Estimates for ideal, clean interfaces

a Sr3GeO (100)/K2SnCl6 (110) stack was studied in estimated r2SCAN+rVV10, where its work of separation equals 1.42 J m⁻². Within estimated r2SCAN+rVV10, Pm-3m NdCd(100) on Fm-3m HoTe(100) is found to have a work of separation of 1.26 J m⁻². an Er (10-10)/LiOH (001) stack was studied in estimated r2SCAN+rVV10 (remark: this method failed a lab check: work of separation), where its work of separation equals 0.89 J m⁻². NiAl (110)/MoN (10−11) (δ-MoN structure) was studied in estimated r2SCAN+rVV10 (remark: this method has passed no lab check, and failed one on pairs that react), where its work of separation equals 3.59 J m⁻².